A fitted model's guesses (not first-principles results)

[ML-r2SCAN+rVV10] rhombohedral Sr₂SeS in R3̄m: electron DOS effective mass = 1.15 m_e
[ML-r2SCAN meta-GGA] triclinic La₂ZrZn₆ in P1: resistivity × MFP, worst axis = 33.0 ×10⁻¹⁶ Ω m²
[ML-r2SCAN meta-GGA] tetragonal YCr₁₄Ga₅Co₇ in I4/mmm: single-crystal elastic constant C66 = 77.2 GPa
[ML-r2SCAN meta-GGA] trigonal CaLaNi₂P₂ in P3̄m1: reflectance at 633 nm = 42.5 %
[ML-r2SCAN+rVV10] Os(0001)/Zr-terminated orthorhombic perovskite-structured SrZrO₃(101): separation between the metal and substrate slabs = 2.15 angstrom
[ML-HSE06 hybrid DFT] monoclinic K₅Hf₂F₁₃ in C2/m: predicted smallest valence-to-conduction band separation at the same k-point = 8.90 eV
[ML-r2SCAN meta-GGA] Na4SrU3O12 in Im-3m, (211) surface: average surface stress (f_xx + f_yy)/2 (positive in tension) = -0.06 N/m
[ML-r2SCAN meta-GGA] monoclinic Pt₂InSi₂ in C2/m: ε_2 at 0.75 eV excluding the intraband (Drude) term = 18.1
[ML-r2SCAN shifted to the HSE06 gap] KBaCaReN4 in P21/m: predicted absorption onset relative to the band gap = 0.217 eV
[ML-r2SCAN meta-GGA] tetragonal MgZr₂CoIr₂Si₂ in P4̄m2: single-crystal elastic constant C12 = 119 GPa
[ML-HSE06 hybrid DFT] orthorhombic YTeO₃(PO₃) in Cmce: sub-bandgap reflectance = 0.083
[ML-r2SCAN meta-GGA] hexagonal ScTa₆Se₃Po₆ in P6₃: S-wave velocity V_S = 1.86 km s⁻¹